Approximate values from a learned model for materials that may not exist

1. orthorhombic AgScSi2O6 (Fmmm): ML-DFT-HSE06 electronic part of the relative permittivity (εel) 3.15